Estimates from a network trained on simulations for real and hypothetical materials.

* Al6Ge5 (10-11) with a Pt (110) overlayer: ML-r2SCAN+rVV10 with HSE06 band edges (remark: this method failed a lab check) hole barrier 0.14 eV